Surrogate-model predictions

| Crystal | Functional | Remark | Work of separation W_sep [J/m2] |
|---|---|---|---|
| cubic LaZn(110)/cubic Nb3Au(110) | surrogate r2SCAN+rVV10 | - | 3.12 |
| Au(111)/C-terminated Ti3AlC(001) (antiperovskite structure) interface | surrogate r2SCAN+rVV10 | this method has passed no lab check, and failed one on pairs that react | 2.57 |
| I4/mmm HfH2(112) on Pmn21 Ag3PS4(010) | surrogate r2SCAN+rVV10 | this method failed a lab check: work of separation | 1.35 |
| Fm-3m Al(100) on Fm-3m BaO(100) | surrogate r2SCAN+rVV10 | this method failed a lab check: work of separation | 1.01 |
| cubic Co2MnSi(111)/rhombohedral Ba3Nb2O8(0001) | surrogate r2SCAN+rVV10 | this method failed a lab check: work of separation | 0.59 |
| cubic Na2S(110)/tetragonal CuGaSe2(110) | surrogate r2SCAN+rVV10 | - | 0.64 |
| F-43m ZnS(110) on Fd-3m Ag2MoO4(110) | surrogate r2SCAN+rVV10 | - | 0.9 |
| Ag(001)/V-terminated V3Si(001) (A15 structure) interface | surrogate r2SCAN+rVV10 | this method has passed no lab check, and failed one on pairs that react | 2.5 |
| I4/mmm MoSi2(001) on Imm2 Cu2GeTe3(010) | surrogate r2SCAN+rVV10 | - | 1.14 |
| cubic Nb3Sn(110)/cubic TiRe(110) | surrogate r2SCAN+rVV10 | - | 5.26 |
| P63/mmc NbSe2(0001) on C2/c Pd5B2(201) | surrogate r2SCAN+rVV10 | - | 1.41 |
| F-43m TiNiSn(110) on Aea2 Si2CN4(100) | surrogate r2SCAN+rVV10 | - | 1.69 |
| cubic TiIr3(111)/orthorhombic KO(111) | surrogate r2SCAN+rVV10 | this method failed a lab check: work of separation | 0.65 |
| hexagonal Ti3AlC2(0001)/monoclinic Co2Al9(101) | surrogate r2SCAN+rVV10 | - | 3.99 |
| hexagonal Zr5Si3(0001)/tetragonal BaMoO4(001) | surrogate r2SCAN+rVV10 | this method failed a lab check: work of separation | 1.6 |
| cubic Ta3Al2C(110)/cubic PbS(110) | surrogate r2SCAN+rVV10 | this method failed a lab check: work of separation | 2.03 |
| cubic Mo(100)/hexagonal LaCu2(10-10) | surrogate r2SCAN+rVV10 | - | 3.77 |
| monoclinic TaTe2(20-1)/orthorhombic TaNi3(001) | surrogate r2SCAN+rVV10 | - | 1.64 |
| Sc(0001)/S-terminated Ti2SC(0001) (211 MAX structure) interface | surrogate r2SCAN+rVV10 | this method has passed no lab check, and failed one on pairs that react | 3.79 |
| tetragonal Ba3SiO5(110)/monoclinic BiO2(100) | surrogate r2SCAN+rVV10 | - | 1.51 |
| Pbcn Mo2C(010) on P-3m1 MgCl2(0001) | surrogate r2SCAN+rVV10 | this method failed a lab check: work of separation | 0.45 |
| cubic LaMg2(110)/cubic Th(111) | surrogate r2SCAN+rVV10 | - | 1.78 |
| tetragonal NbTe4(100)/cubic BaZrO3(100) | surrogate r2SCAN+rVV10 | this method failed a lab check: work of separation | 0.48 |
| cubic Nb3Al2C(100)/orthorhombic Ta5B6(010) | surrogate r2SCAN+rVV10 | - | 4.87 |
| Pd(001)/ZnTiO3(0001) (ilmenite structure) interface | surrogate r2SCAN+rVV10 | this method failed a lab check: a work of adhesion's change between two substrates | 1.26 |
| cubic Ta3Al2C(110)/trigonal Zr5Te6(11-20) | surrogate r2SCAN+rVV10 | - | 2.51 |
| tetragonal SrTiN2(001)/rhombohedral NaInS2(10-14) | surrogate r2SCAN+rVV10 | - | 1.08 |
| tetragonal Ti5Se4(110)/rhombohedral Ni3S2(10-11) | surrogate r2SCAN+rVV10 | - | 1.02 |
| orthorhombic Y4C5(110)/cubic PbTe(110) | surrogate r2SCAN+rVV10 | this method failed a lab check: work of separation | 1.02 |
| Pm-3m TmIn3(111) on P63/mmc Hf(10-11) | surrogate r2SCAN+rVV10 | - | 2.84 |
| cubic LaSn3(100)/hexagonal NiSb(0001) | surrogate r2SCAN+rVV10 | - | 2.68 |
| tetragonal TaTe4(100)/cubic Na(110) | surrogate r2SCAN+rVV10 | - | 1.05 |